README: all listed values are machine-learned estimates of what the stated method would give and should not be cited as calculations or measurements. Some random noise has been added.

When the Ta-on-Al substitution and one Cr atom in an interstitial position on neighbouring sites in AlAs is treated with ML-HSE06, the neutral-state binding energy is about 1.4 eV.
With exchange and correlation described by ML-HSE06, the pairwise binding energy for an extra Au atom between lattice sites with the Ga-on-Mo substitution as its nearest neighbour in bulk 2H-MoS2 (remark: all defects neutral) is 1.3 eV.
The table lists the ML-HSE06 pairing energy (isolated neutral defects minus neutral pair, positive if bound) for Y at a site normally held by Al next to Mo at a site normally held by Al in AlN as about 0.4 eV.
With exchange and correlation described by ML-HSE06, the binding energy (cost of moving the two defects far apart, all species neutral) for a single Re atom replacing La and a vacancy left by a missing La atom on neighbouring sites in hexagonal La2O3 is 1.3 eV.
When the Cl-on-O substitution paired with Bi at a site normally held by O at nearest-neighbour distance in rhombohedral LaAlO3 is treated with ML-HSE06, the binding energy (cost of moving the two defects far apart, all species neutral) is 3.35 eV.
Based on ML-HSE06, the neutral-pair binding energy (positive when the pair is more stable than its separate neutral parts) for a vacancy on the Sb sublattice paired with Se occupying one Sb site at nearest-neighbour distance in GaSb is estimated at about 1.7 eV.
Going by ML-HSE06, the pair binding energy (energy of the isolated neutral defects minus that of the neutral pair) for tetragonal SrTiO3 containing Cr substituting for Ti and a vacant Sr site as nearest neighbours should be about -0.09 eV.
Method: ML-HSE06; property: defect-pair binding energy (all species neutral, positive for attraction); structure: Cu at a site normally held by Ca next to an extra Ru atom between lattice sites in fluorite CaF2; value: about 7.6 eV.
The value we adopt for the ML-HSE06 complex binding energy (sum of the two neutral formation energies minus that of the neutral pair) of the W_Zn substitutional defect paired with a single vanadium interstitial at nearest-neighbour distance in zinc-blende ZnS is 3.1 eV.
